Ga4RhF15 [R-3c, No. 167], (11-20) slab
functional: an ML model of the study of adsorption in HSE06 (starting from r2SCAN's structures)
ΔE_ads(NH3) at the HSE06 level: -2.17 eV

Ti2NbN [P6_3/mmc, No. 194], (0001) slab
functional: ML-r2SCAN meta-GGA
energy of adsorption of CO (r²SCAN meta-GGA): -3.46 eV